ML-r2SCAN predicts that Y$_{6}$Mg$_{3}$Zr$_{4}$GeN$_{8}$ [P1] has an unscreened plasma frequency of 2.36 eV.

ML-r²SCAN+rVV10 with HSE06 band edges predicts that cubic BaF$_{2}$(111) covered by cubic LaZn(110) (remark: this method failed a lab check) has an n-SBH of 1.62 eV.

ML-r²SCAN+rVV10 with HSE06 band edges predicts that Fm-3m HoS(100) on Pnma LaAsTe(101) (remark: this method failed a lab check; 4f levels left out) has an n-SBH of 0.02 eV.

ML-r2SCAN gives SrPtSi$_{3}$ [Cmcm] an unscreened plasma frequency of 4.47 eV.

an ML model of a dielectric-dependent hybrid+SOC gives AgTaO3/Sr0.5Pb0.5Zr0.25Sn0.75O3 on SrHf0.25Ti0.75O3(001) (remark: this method failed a lab check) an electron barrier from AgTaO$_{3}$ into Sr$_{0.5}$Pb$_{0.5}$Zr$_{0.25}$Sn$_{0.75}$O$_{3}$ of 1.08 eV.

ML-HSE06 gives C12H19N3O3 [P21] an estimated bandgap of 5.28 eV.

ML-r²SCAN with hybrid band edges gives amorphous La2Si2O7 on monolayer MoS2 (remark: a learned potential made the glass; this method failed a lab check) an electron barrier from MoS$_{2}$ into La$_{2}$Si$_{2}$O$_{7}$ of 3.42 eV.

ML-r2SCAN gives LuBiY2(BO3)4 [P1] a rigidity modulus of 50 GPa.